Estimated by a model fitted to DFT

S2W (P6_3/mmc, #194), In(i) migration, bulk 2H, +1 charge state | ML-DFT-r2SCAN | migration barrier 1.32 eV
YOF (R-3m), Hf migration by the interstitial mechanism, rhombohedral, charge +2 | estimated DFT-HSE06 | migration barrier 1.95 eV